Surrogate-model predictions

{"formula": "tetragonal ZrO2", "case": "+3 state of interstitially diffusing Ta", "xc": "ML-r2SCAN", "activation energy for migration [eV]": 1.89}
{"formula": "zinc-blende GaSb", "sg": "F-43m", "case": "Ga_Sb-Mg_Ga complex", "xc": "estimated HSE06", "binding energy of the pair in charge state -1 [eV]": 0.39}
{"formula": "orthorhombic Si2N2O", "case": "S_O-Co_i pair", "xc": "ML-predicted HSE06", "energy gain upon S_O(0) + Co_i(0) → S_O–Co_i(0) [eV]": 0.56}
{"formula": "hafnon, HfSiO4", "case": "F in place of one O atom next to S substituting for O", "xc": "ML-predicted HSE06", "remark": "shallow levels aren't counted", "-1/-3 charge-state transition energy above the VBM [eV]": 7.14}
{"formula": "β-Si3N4", "case": "Be_Si-Sc_Si complex", "xc": "ML-HSE06", "remark": "shallow levels aren't counted", "transition level above valence band (-1/-2) [eV]": 1.52}
{"formula": "bulk hexagonal BN", "case": "F on N's site next to interstitial Fe", "xc": "estimated HSE06", "remark": "shallow levels aren't counted", "ε(+3/+2) above the valence band maximum [eV]": 0.71}
{"formula": "bixbyite In2O3", "sg": "Ia-3", "case": "complex of Sn occupying one In site and substitutional Si on the O site at nearest-neighbour separation", "xc": "estimated HSE06", "Fermi-level-dependent binding energy at the host's own trapped hole's level [eV]": -1.91}
{"formula": "zinc-blende ZnSe", "case": "nearest-neighbor pair of a P_Se substitution and Li at a Zn site", "xc": "ML-HSE06", "remark": "shallow levels aren't counted", "position of the 0/-1 level above the VBM [eV]": 0.79}
{"formula": "rhombohedral LaAlO3", "sg": "R-3c", "case": "nearest-neighbour pair of an interstitial Fe atom and Ti at a site normally held by Al", "xc": "estimated HSE06", "reaction energy gain for Ti_Al(0) + Fe_i(0) → Ti_Al–Fe_i(0) [eV]": 0.34}
{"formula": "α-quartz SiO2", "case": "Cd_Si-Fe_Si complex", "xc": "surrogate HSE06", "binding energy (positive if they attract) (Fermi level at the valence band's top) [eV]": 0.49}
{"formula": "orthorhombic NiSi", "case": "Ru_Si–V_Si complex", "xc": "ML-r2SCAN", "migration barrier [eV]": 1.88}
{"formula": "wurtzite AlN", "case": "nearest-neighbor pair of a Fe atom at an interstitial site and Cl substituting for N", "xc": "surrogate HSE06", "remark": "shallow levels aren't counted", "+3/+2 level, VBM-referenced [eV]": 1.94}
{"formula": "HfZrO4", "sg": "Pc", "case": "1NN complex of O on the Zr sublattice with In occupying one Zr site, an ordered alloy", "xc": "estimated HSE06", "binding energy of the -1 complex [eV]": 0.31}
{"formula": "zinc-blende SiGe", "sg": "F-43m", "case": "N_Ge-Zn_Si complex, an ordered alloy", "xc": "ML-HSE06", "binding energy evaluated at the valence band's top [eV]": 1.31}
{"formula": "zinc-blende GaAs", "case": "Cl in place of one As atom paired with a Mg atom occupying a Ga site", "xc": "ML-HSE06", "remark": "shallow levels aren't counted", "energy of the +1/-1 transition above the valence band top [eV]": 1.23}
{"formula": "tetragonal SnO", "case": "Nb occupying one Sn site and the Re_Sn substitutional defect on neighbouring sites", "xc": "ML-estimated HSE06", "remark": "shallow levels aren't counted", "+3/+2 level relative to the VBM [eV]": 0.12}
{"formula": "4H-SiC", "case": "Sn_C with a neighbouring V_C [0]", "xc": "estimated r2SCAN", "hopping barrier for long-range diffusion [eV]": 5.42}
{"formula": "cubic Sc2O3", "case": "Li atom occupying a Sc site paired with Zn substituting for Sc", "xc": "ML-HSE06", "binding energy (positive if they attract) (Fermi level at the conduction band's bottom) [eV]": -0.49}
{"formula": "2H-MoS2", "case": "nearest-neighbor pair of a Zr_Mo substitution and a Na_Mo substitution", "xc": "ML-predicted HSE06", "binding energy evaluated at mid-gap [eV]": -0.26}
{"formula": "β-Ga2O3", "case": "As-on-Ga substitution paired with Zr substituting for Ga at nearest-neighbour distance", "xc": "ML-HSE06", "energy lowering upon pairing, As_Ga(0) + Zr_Ga(+1) → As_Ga–Zr_Ga(+1) [eV]": 0.21}
{"formula": "anatase TiO2", "case": "Na_i interstitial beside magnesium in place of one titanium atom", "xc": "ML-estimated HSE06", "reaction energy gain for Mg_Ti(0) + Na_i(+1) → Mg_Ti–Na_i(+1) [eV]": 0.23}
{"formula": "SnO2", "case": "Ti in interstitial configuration in the +2 charge state, rutile", "xc": "ML-HSE06", "migration barrier [eV]": 1.15}
{"formula": "InGaZnO4", "sg": "P2/m", "case": "substitutional O on the Zn site paired with Si occupying one Ga site at nearest-neighbour distance, an ordered alloy", "xc": "estimated HSE06", "energy lowering upon pairing, O_Zn(0) + Si_Ga(+1) → O_Zn–Si_Ga(+1) [eV]": 0.39}
{"formula": "zinc-blende GaP", "case": "first-neighbour pair formed by the N_i defect and a single K atom replacing Ga", "xc": "ML-predicted HSE06", "binding energy associated with K_Ga(0) + N_i(+1) → K_Ga–N_i(+1) [eV]": 0.97}